Estimates for ideal, clean interfaces

trigonal ZrS₂ (0001) grown on orthorhombic PtO₂ (010) by estimated r2SCAN+rVV10 → work of separation per unit area 0.3 J/m²
monoclinic NbSe₃ (001) grown on full-Heusler Co₂FeAl (111) by estimated r2SCAN+rVV10 → work of separation per unit area 2.3 J/m²
orthorhombic ZrGe₂ (021) grown on tetragonal CoSn₂ (101) by estimated r2SCAN+rVV10 → work of separation per unit area 1.4 J/m²
tetragonal Co₂B (211) grown on orthorhombic HfSi₂ (010) by estimated r2SCAN+rVV10 → work of separation per unit area 4.6 J/m²
cubic HoTe (100) grown on orthorhombic TaNi₃ (010) by estimated r2SCAN+rVV10 → work of separation per unit area 3 J/m²
body-centered cubic Nb (111) grown on hexagonal Sc₅Ge₃ (10-11) by estimated r2SCAN+rVV10 → work of separation per unit area 3 J/m²
orthorhombic Pd₃Te₂ (010) grown on face-centered cubic Rh (100) by estimated r2SCAN+rVV10 → work of separation per unit area 3.2 J/m²
cubic CoSi₂ (111) grown on monoclinic Cu₂SiSe₃ (010) by estimated r2SCAN+rVV10 (remark: this method failed a lab check: work of separation) → work of separation per unit area 1.2 J/m²
α-W (110) grown on orthorhombic ZrPtGe (001) by estimated r2SCAN+rVV10 → work of separation per unit area 4.2 J/m²
CsCl-type YAg (111) grown on L12 ThRh₃ (111) by estimated r2SCAN+rVV10 → work of separation per unit area 2.9 J/m²
body-centered cubic Nb (110) grown on orthorhombic MgGeN₂ (010) by estimated r2SCAN+rVV10 (remark: this method failed a lab check: work of separation) → work of separation per unit area 2.9 J/m²
tetragonal BaNb₇O₉ (001) grown on tetragonal V₃B₂ (100) by estimated r2SCAN+rVV10 → work of separation per unit area 2.9 J/m²